{"formula": "La2Ta2V3Pd17", "sg": "Pmm2", "xc": "ML-r²SCAN", "predicted band gap [eV]": 0.00}